compound & space group & method & result \\
\hline
K₃Ga₂(PO₄)₃(112) surface & Pna2₁ & ML-r²SCAN & ionization energy 5.59 eV \\
monolayer antimonene supported on Ir(111) & - & ML-r2SCAN+rVV10 & unrelaxed work of separation 1.92 J/m² \\
GaGe₄ & P-62m & ML-GGA-PBEsol & bulk modulus 62 GPa \\
Mo with Sn in solid solution (600 K) & - & ML-r²SCAN & free energy of segregation to grain boundaries -0.92 eV \\